Output of a DFT surrogate for known or invented materials (not first-principles results)

ML-DFT (r2SCAN) run on monoclinic Re3Mo2O2N8H5 (P21, No. 4) finished: E_form = -0.61 eV/atom
ML-r2SCAN+rVV10 run on Ge (P63/mmc), dilute B solute on Ge's site finished: solution energy referenced to the solute's elemental chemical potential = 0.78 eV
ML-DFT (r2SCAN) run on (10-10)-oriented hexagonal BiTi surface (P63/mmc, No. 194) finished: electron work function = 4.45 eV
ML-r2SCAN+rVV10 run on YSi (010)–Os (0001) interface (remark: this method failed a lab check) finished: work of separation = 3.11 J/m^2
ML-r2SCAN+U and HSE06 run on Mn3B7O13I (F-43c) finished: high-frequency dielectric constant = 3.31
ML-r2SCAN+U run on CoY2O4 (Fd-3m), at 300 K finished: lattice contribution to thermal conductivity in the isotopically pure limit = 13.1 W/mK
ML-DFT (r2SCAN) run on triclinic La4Y4O11 (P1, No. 1) finished: high-frequency dielectric constant = 5.70
ML-r2SCAN+rVV10 run on orthorhombic Zr2TeS6 (Fmmm, No. 69) (remark: without LO-TO splitting) finished: highest Γ-point phonon frequency = 367 cm⁻¹